Estimates for ideal, clean interfaces

When hexagonal VB₂(101̄2) on a trigonal Ba₃MgNb₂O₉(101̄2) substrate is calculated with estimated r²SCAN+rVV10 (remark: this method failed a lab check: work of separation), the work of separation W_sep is 2.02 J/m2. We ran estimated r²SCAN+rVV10 on W(100) (Im3̄m) on a cubic SrS(100) substrate (remark: this method failed a lab check: work of separation) and found that its work of separation W_sep is 1.27 J/m2. When P-62m Pd2Si(11-21) on P-62m Pt2Ge(11-21) is calculated with estimated r²SCAN+rVV10, the work of separation W_sep is 3.28 J/m2. When HfO₂(010) (Pbca) on a cubic MnS(100) substrate is calculated with estimated r²SCAN+rVV10, the work of separation W_sep is 1.81 J/m2. When tetragonal CuGaSe₂(103) on a rhombohedral ZnSnF₆(011̄2) substrate is calculated with estimated r²SCAN+rVV10, the work of separation W_sep is 0.42 J/m2. We ran estimated r²SCAN+rVV10 on Cmcm CsCuO(010) on Cmcm InI(010) and found that its work of separation W_sep is 0.48 J/m2. We ran estimated r²SCAN+rVV10 on hexagonal TaB₂(101̄1) on a tetragonal NbAs(103) substrate and found that its work of separation W_sep is 2 J/m2. When hexagonal NbN(101̄0) on a cubic TiCoSb(110) substrate is calculated with estimated r²SCAN+rVV10 (remark: this method failed a lab check: work of separation), the work of separation W_sep is 1.9 J/m2.